Learned estimates of DFT results (not calculations).

Calculations on tetragonal intermetallic Mn$_{12}$AlBa$_{3}$ (space group P4/mmm, tetragonal) with ML-r2SCAN yield a smallest intraband plasma frequency of 0.95 eV.
With ML-r2SCAN, we obtain for orthorhombic intermetallic Sr$_{7}$La$_{2}$Mg$_{7}$Au$_{6}$ (space group Imm2, orthorhombic) a smallest intraband plasma frequency of 1.98 eV.
Calculations on orthorhombic intermetallic Yb$_{2}$Pd$_{3}$Al$_{9}$ (space group Cmcm, orthorhombic) with ML-r2SCAN yield a smallest intraband plasma frequency of 1.88 eV.
With ML-r2SCAN, we obtain for rhombohedral intermetallic Pr$_{2}$Cr$_{3}$Mn$_{14}$ (space group R$\bar{3}$m, rhombohedral) a smallest intraband plasma frequency of 1.04 eV.
Calculations on Sr6IrIn2 (space group P-62m) with ML-r2SCAN+rVV10 yield a smallest intraband plasma frequency of 1.53 eV.
Calculations on orthorhombic Au2 O1 Zn5 (space group Immm, orthorhombic) with ML-r2SCAN yield a smallest intraband plasma frequency of 4.71 eV.
With ML-r2SCAN, we obtain for orthorhombic In1 P1 Sr2 (space group Cmcm, orthorhombic) a smallest intraband plasma frequency of 0.72 eV.
Calculations on tetragonal intermetallic Zr$_{8}$Ti$_{3}$Ag (space group P4/mmm, tetragonal) with ML-r2SCAN yield a smallest intraband plasma frequency of 2.36 eV.
With ML-r2SCAN, we obtain for rhombohedral intermetallic SrZnMg$_{2}$Au$_{4}$ (space group R$\bar{3}$m, rhombohedral) a smallest intraband plasma frequency of 3.39 eV.
With ML-r2SCAN, we obtain for orthorhombic intermetallic V$_{4}$ZnGa$_{3}$ (space group Pmna, orthorhombic) a smallest intraband plasma frequency of 2.19 eV.
With ML-r2SCAN, we obtain for orthorhombic intermetallic Zn$_{13}$Ga$_{8}$AgPt$_{4}$ (space group Imma, orthorhombic) a smallest intraband plasma frequency of 3.78 eV.
With ML-r2SCAN, we obtain for monoclinic yttrium vanadium germanide Y$_{2}$V$_{3}$Ge$_{4}$ (space group P2$_{1}$/c, monoclinic) a smallest intraband plasma frequency of 1.43 eV.